Mn$_{2}$Re$_{6}$Y(0 1 0) surface [Cmcm] by ML-r²SCAN -> surface formation energy 2.52 J/m²
AsIrV$_{6}$ [Pm$\bar{3}$] by ML-r²SCAN -> shear modulus 107 GPa
Li$_{4}$NiO$_{12}$Sn$_{4}$ [P2$_{1}$] by ML-r2SCAN and r2SCAN+rVV10 -> static relative permittivity 12.9
LiNbO$_{3}$ [R3c], Ca at an interstitial site by an ML model of the study of a defect (r2SCAN, against HSE06's band edges, with one trapped carrier's self-interaction removed) (remark: further charges may be stable) -> defect formation energy E$_{f}$ (E$_{F}$ at midgap, most favorable chemical potentials) 0.09 eV
AgBaF$_{6}$ [R$\bar{3}$m] by ML-r²SCAN -> bulk elastic modulus 55 GPa
B$_{2}$Ge$_{16}$Rh$_{4}$Sc$_{13}$Y$_{12}$ [P$\bar{6}$] by ML-r²SCAN -> enthalpy of formation -0.96 eV atom⁻¹
bcc Na(100)/trigonal MgI$_{2}$(0001) by ML-r2SCAN+rVV10 with HSE06 band edges (remark: this method failed a lab check) -> Schottky barrier to the conduction band 0.08 eV
melt-quenched amorphous tantalum silicon niobium titanium oxide (Ta$_{0.72}$Si$_{0.21}$Nb$_{0.04}$Ti$_{0.03}$O$_{2.38}$) by ML-r2SCAN+rVV10 (remark: a learned potential made the glass) -> energy of formation from the elements -3.01 eV atom⁻¹
Mn2C [Pbcn], (111) surface plane by ML-RPBE -> RPBE ΔE$_{ads}$(*H) -0.47 eV
amorphous B48K26Fe18Lu8 oxide by ML-r2SCAN+rVV10 (remark: a learned potential made the glass) -> energy of formation from the elements -2.55 eV atom⁻¹
CaCu$_{2}$O$_{6}$Sc$_{2}$(0 0 1) surface [C2/m], from the bulk band edges by ML-r2SCAN+rVV10 -> ionization energy 3.94 eV
Al$_{3}$Sb$_{3}$Si$_{4}$ [C2], Sb vacancy defect by ML-r2SCAN with HSE06 band edges (remark: further charges may be stable) -> (0/−) level relative to the valence band maximum 0.55 eV
Br$_{24}$CsLi$_{4}$Rb$_{3}$Zr$_{4}$ [C2] by ML-r2SCAN+rVV10 -> m$_{h}$* 5.8 m_e
GaSb/Al$_{0.6875}$Ga$_{0.3125}$As$_{0.25}$Sb$_{0.75}$ heterojunction, strained to InP (001) by ML-HSE06+SOC (remark: this method failed a lab check) -> conduction band step from GaSb to Al$_{0.6875}$Ga$_{0.3125}$As$_{0.25}$Sb$_{0.75}$ 0.05 eV
Ge$_{3}$N$_{3}$O [I$\bar{4}$3m] by ML-r²SCAN -> estimated energy gap 1.13 eV
AlB$_{2}$Pd$_{3}$ [P6$_{4}$22], paired Al-on-Pd and Pd-on-Al antisites, charge: 0 by ML-r²SCAN -> formation energy of a pair of neighbouring anti-site defects 1.65 eV